Rough figures, taken from calculations and perturbed at random

rutile SnO2, Sb(i)^+5 by approximate r2SCAN (remark: In r2SCAN a form with the displaced host atom further from the guest, or the host further rearranged, lies up to 0.4 eV below the lowest compact form) => activation energy for migration (along [0 0 1]) 1.78 eV
CaF2, N_int in the +1 charge state, fluorite-type, unpaired electrons: 2 by approximate HSE06 => diffusion barrier (in all three dimensions) 0.88 eV
zinc-blende ZnSe, Ar on interstitial sites in charge state 0 by approximate r2SCAN => activation energy for migration (in all three dimensions) 0.56 eV
ZnS, mobile interstitial Au [+1], zinc-blende by approximate HSE06 => diffusion barrier (in all three dimensions) 0.33 eV
ZrO2, interstitial Ca atom with charge +2, monoclinic by approximate r2SCAN => kinetic barrier to long-range diffusion (within the (-1 0 2) plane) 1.78 eV
HfO2 in P21/c, Zr on interstitial sites with charge +2, monoclinic by approximate HSE06 => diffusion barrier (along [1 0 1]) 2.35 eV
MgO in Fm-3m, vacancy-assisted Ga on Mg sites (with V_Mg), q = -1, rock-salt by approximate r2SCAN => rate-limiting migration barrier (in all three dimensions) 2.29 eV
BN in P63/mmc, P interstitial with charge +1, hexagonal, unpaired electrons: 2 by approximate r2SCAN => migration barrier (within the (0 0 1) plane) 0.01 eV
In2O3 in Ia-3, +4 state of Zr(i), bixbyite by approximate r2SCAN (remark: In r2SCAN a form with the displaced host atom further from the guest, or the host further rearranged, lies up to 0.8 eV below the lowest compact form; The lowest form's or the saddle's largest moves, in the smaller cell and then in HSE06, add up to over 0.8 Å, so HSE06's value is less sure) => rate-limiting migration barrier (in all three dimensions) 1.91 eV
InGaAs2, interstitial C atom carrying total charge 0, ordered zinc-blende, unpaired electrons: 2 by approximate r2SCAN (remark: The search reached its limit of time before it had tried every likely hop, so a lower path is likelier than usual; In r2SCAN, with 0 unpaired electrons, a form that isn't compact lies up to 0.2 eV below the one that the barrier counts from; In r2SCAN, at the highest saddle, a mostly filled level lies 0.22 eV above the host's conduction edge, so with that method's gap the defect may not hold this charge there; In HSE06 the form with 0 unpaired electrons is 0.08 eV lower, and its own barrier is 0.68 eV) => hopping barrier for long-range diffusion (within the (0 0 1) plane) 1 eV
rock salt TaC, vanadium–vacancy pair moving on the Ta sublattice by approximate r²SCAN (remark: The lowest form has the vacancy as far from the guest as the definition allows, so they may repel, and be kept together only by the definition) => migration barrier in all three dimensions 4.71 eV
GaN in P63mc, Fe atom at an interstitial site carrying total charge +2, wurtzite, unpaired electrons: 4 by approximate HSE06 => migration barrier (within the (0 0 1) plane) 0.82 eV
BAs, H interstitial [+1], zinc-blende by approximate r2SCAN => migration barrier (in all three dimensions) 0.72 eV
Cu2O, N interstitial, q = -1, cuprite by approximate r2SCAN (remark: At the lowest form the closed shell isn't the lowest electronic state; In HSE06 the form with 2 unpaired electrons is 0.26 eV lower, and its own barrier is 1.32 eV) => migration energy (in all three dimensions) 1.24 eV
Al2O3, vacancy-assisted C on O sites (with V_O) with charge -2, corundum by approximate r2SCAN (remark: At the highest saddle the closed shell isn't the lowest electronic state) => migration energy (in all three dimensions) 5.51 eV
InP, Se_P–V_P pair with charge +2, zinc-blende by approximate r2SCAN (remark: The guest and the vacancy have formal charges of one sign, so they may repel, and be kept together only by the definition) => migration barrier (in all three dimensions) 2.32 eV
Ti in P63/mmc, Cr hopping via vacancies, hcp, on Ti's site, paired with a vacancy of Ti by approximate r2SCAN => migration enthalpy (within the (0 0 1) plane) 0.8 eV
Ru, vacancy-assisted Mn on Ru sites (with V_Ru), hcp by approximate r2SCAN => rate-limiting migration barrier (in all three dimensions) 2.24 eV
germanium, Ta(i)(+1), unpaired electrons: 2 by approximate r2SCAN => migration barrier (in all three dimensions) 1.17 eV
GeO2 in P3121, Ga interstitial in the +3 charge state, α-quartz by approximate r2SCAN => rate-limiting migration barrier (along [0 0 1]) 0.11 eV
La2O3, Li interstitial in the +1 charge state, hexagonal by approximate HSE06 (remark: The lowest form's or the saddle's largest moves, in the smaller cell and then in HSE06, add up to over 0.8 Å, so HSE06's value is less sure) => migration barrier (within the (0 0 1) plane) 0.21 eV
WS2 in P63/mmc, migration of interstitial Mn, bulk 2H, charge +2, unpaired electrons: 5 by approximate r2SCAN => long-range migration barrier (within the (0 0 1) plane) 0.87 eV
AlAs, P in interstitial configuration [-1], zinc-blende by approximate r2SCAN => hopping barrier for long-range diffusion (in all three dimensions) 1.2 eV
SiC, Te_Si-V_Si pair in the -2 charge state, 4H by approximate r2SCAN => kinetic barrier to long-range diffusion (within the (0 0 1) plane) 4.32 eV
SrTiO3 in I4/mcm, +1 state of Cl_int, tetragonal by approximate r2SCAN => activation energy for migration (in all three dimensions) 1.9 eV
Sc2O3, P atom at an interstitial site in charge state -1, bixbyite by approximate r2SCAN => migration energy (in all three dimensions) 1.56 eV
zinc-blende GaAs, interstitial Zr in charge state +1, unpaired electrons: 3 by approximate r2SCAN (remark: If the spin changes on the way, to 1 unpaired electrons, the barrier in r2SCAN could be as low as 1.26 eV) => activation energy for migration (in all three dimensions) 1.96 eV
C, Be_int, q = +2, diamond-cubic by approximate HSE06 => kinetic barrier to long-range diffusion (in all three dimensions) 1.46 eV
Y2O3 in Ia-3, interstitial Pd atoms with charge +2, bixbyite, unpaired electrons: 2 by approximate r2SCAN (remark: If the spin changes on the way, to 0 unpaired electrons, the barrier in r2SCAN could be as low as 1.27 eV; If the spin changes on the way, to 0 unpaired electrons, the barrier in HSE06 could be as low as 1.28 eV) => diffusion barrier (in all three dimensions) 1.76 eV
GaP in F-43m, O in interstitial configuration [0], zinc-blende by approximate r2SCAN => rate-limiting migration barrier (in all three dimensions) 2.37 eV
ZrN in Fm-3m, Cu migration by the vacancy mechanism, rock-salt, on Zr's site, paired with a vacancy of Zr by approximate r2SCAN => energy barrier for diffusion (excluding formation) (in all three dimensions) 3.23 eV
hafnon, HfSiO4, interstitially diffusing Ti carrying total charge +4 by approximate r2SCAN (remark: r2SCAN's barrier changed by +0.55 eV from the smaller supercell to the larger, so it may not be converged in the cell's size) => energy barrier for diffusion (excluding formation) (along [0 0 1]) 1.43 eV